| compound | symmetry | case | functional | VBM depth below vacuum [eV] |
|---|---|---|---|---|
| tetragonal In₄GeAs₂S | I4̄ | (110) facet | ML-DFT (r2SCAN) | 5.09 |
| orthorhombic LuHf₂Pt₃SnGeBi | C222₁ | (011) facet | ML-DFT (r2SCAN) | 4.04 |
| rhombohedral InSr₂NaI₆ | R3 | (112̄0) facet | ML-r²SCAN+rVV10 | 5.84 |
| rhombohedral AlBe₂O₂N | R3m | (101̄4) facet | ML-DFT (r2SCAN) | 5.43 |
| trigonal MoTaHfO₆ | P3̄1c | (0001) facet | ML-r²SCAN+U+rVV10 | 5.60 |
| monoclinic Zn₂PN₃ | Cc | (010) facet | ML-r²SCAN+rVV10 | 5.72 |
| tetragonal AgLi₂AsS₄ | I4̄2m | (001) facet | ML-r²SCAN+rVV10 | 5.75 |
| BiCoSe2Br | C2/m | (001) surface | ML-r²SCAN+rVV10 | 5.71 |
| Ga4GeSb2Te | I-42m | (102) surface | ML-r²SCAN+rVV10 | 4.82 |
| RbIn3S5 | P2/m | (001) surface | ML-r²SCAN+rVV10 | 3.79 |
| tetragonal AuSr₈P₅ | I4̄ | (150) facet | ML-r²SCAN+rVV10 | 3.13 |
| tetragonal Be₃CdTe₄ | I4̄2m | (001) facet | ML-DFT (r2SCAN) | 5.39 |